C2H3IrN4 in C2/c by ML-r²SCAN+rVV10 → valence-band hole effective mass 1.63 mₑ
CaAlGeN3 in P3 by ML-r²SCAN+rVV10 → valence-band hole effective mass 1.95 mₑ
K3TcO2C4N4 in P-1 by ML-DFT-r2SCAN → valence-band hole effective mass 27.5 mₑ
Np6Mn2Pt3O20 in P1 by ML-r²SCAN+U → valence-band hole effective mass 7.0 mₑ
C10H28Cl4I4Ca4 in P-1 by ML-r²SCAN+rVV10 → valence-band hole effective mass 4.8 mₑ
Ga2TbMoO8P in Ibca by ML-DFT-r2SCAN → valence-band hole effective mass 9.1 mₑ
gallium niobate in I41 by ML-r²SCAN+U → valence-band hole effective mass 4.4 mₑ
Ag9BTe6 in P1 by ML-DFT-r2SCAN → valence-band hole effective mass 0.77 mₑ
Pa4K3CsCl24 in Pnma by ML-r²SCAN+rVV10 → valence-band hole effective mass 8.6 mₑ
KScN4H8 in P-1 by ML-DFT-r2SCAN → valence-band hole effective mass 6.8 mₑ
Ba15SrCu8O24 in C2 by ML-r²SCAN+U → valence-band hole effective mass 2.33 mₑ
C7H5Cl2O2Re in P21/m by ML-r²SCAN+rVV10 → valence-band hole effective mass 11.3 mₑ
RbCsGe2As2 in P3m1 by ML-r²SCAN+rVV10 → valence-band hole effective mass 0.43 mₑ
RhAgS2 in P21/m by ML-DFT-r2SCAN → valence-band hole effective mass 1.46 mₑ
SrNO3I in P4/mmm by ML-r²SCAN+rVV10 → valence-band hole effective mass 1.93 mₑ
Ti3GdCO10 in Pm by ML-DFT-r2SCAN → valence-band hole effective mass 5.3 mₑ